Formula; Space group; System; Functional; Result
LaMo2B2C; I4/mmm; -; ML-r²SCAN; universal anisotropy index 0.4
monoclinic La4PbO3; No. 13; -; ML-r²SCAN; interband ε2 (1 eV) 12
rhombohedral GaSi3C3N; No. 160; -; ML-HSE; estimated least direct gap 3.7 eV
Ca2CuZn3Ge4; P-4m2; -; ML-r²SCAN; cohesive energy 3.1 eV/atom
WReNi6; Cm; -; ML-r²SCAN; highest plasma frequency 3.7 eV
Pnnm NiSb2(101) on P63/mmc SrIn2P2(0001); -; -; ML-r2SCAN+rVV10; interface dipole 0.3 eV
hexagonal Bi3(TeO6)(LuO3); No. 173; -; ML-r²SCAN; electron mass (in the ab plane) 0.8 m_e
triclinic Ba4Ga4CuSb6P; No. 2; absolute temperature 300 K; ML-r²SCAN; frequency below which heat is carried (50%) 30 cm-1